Rough figures, taken from calculations and perturbed at random

compound & symmetry & case & functional & result \\
\hline
CaF2 & Fm-3m & substitutional La on the Ca sublattice next to a La_Ca substitution & approximate HSE06 & transition level above valence band (+1/0) 7.88 eV \\
monoclinic HfO2 & P21/c & substitutional Nb on the Hf site and Ba substituting for Hf on neighbouring sites & approximate HSE06 & transition level for -2/-3 relative to the VBM 4.79 eV \\